A fitted model's guesses for known or invented materials (not first-principles results).

C<sub>16</sub>H<sub>12</sub>Si<sub>8</sub>Zn (space group C2/c) / ML-r2SCAN+rVV10 shifted to the HSE06 gap / Abbe number 19
CsKSiSeS<sub>2</sub> (space group C2/m) / ML-r2SCAN+rVV10 shifted to the HSE06 gap / Abbe number 22
LuPuO<sub>2</sub>(CO<sub>3</sub>) (space group P6<sub>3</sub>/mmc) / ML-r2SCAN shifted to the HSE06 gap / Abbe number 53
Tl<sub>2</sub>RbPaS<sub>4</sub> (space group P2/m) / ML-r2SCAN+rVV10 shifted to the HSE06 gap / Abbe number 10
aluminium trifluoride (space group Pm-3m) / ML-r2SCAN shifted to the HSE06 gap / Abbe number 130
TiMoF<sub>6</sub> (space group C2/m) / ML-r2SCAN+U shifted to the HSE06 gap / Abbe number 22
ZnVF<sub>6</sub> (space group R-3) / ML-r2SCAN+U shifted to the HSE06 gap / Abbe number 35
Ca<sub>3</sub>B<sub>2</sub>N<sub>4</sub> (space group P2<sub>1</sub>2<sub>1</sub>2<sub>1</sub>) / ML-r2SCAN shifted to the HSE06 gap / Abbe number 25
monoclinic Ca2RuCl6 (space group C2/m, #12) / ML-r2SCAN+rVV10 shifted to the HSE06 gap / Abbe number 31
SrAlPO<sub>5</sub> (space group P3<sub>1</sub>21) / ML-r2SCAN shifted to the HSE06 gap / Abbe number 81
BiCdIO<sub>6</sub> (space group P312) / ML-r2SCAN shifted to the HSE06 gap / Abbe number 17
C<sub>16</sub>F<sub>14</sub>N<sub>4</sub> (space group P-1) / ML-r2SCAN+rVV10 shifted to the HSE06 gap / Abbe number 10